Estimated by a model fitted to DFT

- RhTe(101̄0) on AlGaAs₂(112) [zincblende (110)]: estimated r2SCAN+rVV10 (remark: this method failed a lab check: work of separation) interface separation energy 1.1 J/m2
- I4/mcm Zr2Si(101) on Fm-3m CaF2(110): estimated r2SCAN+rVV10 (remark: this method failed a lab check: work of separation) interface separation energy 1 J/m2
- Nb₅Ge₃(110) on YSi(001): estimated r2SCAN+rVV10 interface separation energy 2.78 J/m2
- RuAl(110)/LaGaO₃(010) stack: estimated r2SCAN+rVV10 (remark: this method failed a lab check: a work of adhesion's change between two substrates) work of interfacial separation per unit area 2.39 J/m2
- hexagonal BN(0001) on SnTe(111): estimated r2SCAN+rVV10 interface separation energy 0.23 J/m2
- Li₂O(111) on GdScO₃(100): estimated r2SCAN+rVV10 interface separation energy 0.92 J/m2
- Lu(0001) on V₃B₄(001): estimated r2SCAN+rVV10 interface separation energy 3.93 J/m2
- YPt₃(110) on PbI₂(0001) [4H polytype]: estimated r2SCAN+rVV10 (remark: this method failed a lab check: work of separation) interface separation energy 1.11 J/m2